Estimates, from a fitted model

# ML-estimated enthalpy of formation ΔH_f [eV per atom]; ML-estimated bulk modulus B [gigapascals]
BaTa2S6: -1.42 42.6
Pnma Fe2SiO4F2: -2.45 115
Li2TeBr6: -1.01 17.0
As5Ge3: -0.08 36.3
CuMnO3: -1.42 128
RuH3CNOF9: -1.57 14.0
Tm0.4Sc0.6: -0.11 51
Br3.1Cd0.04Zr0.96: -1.61 15.5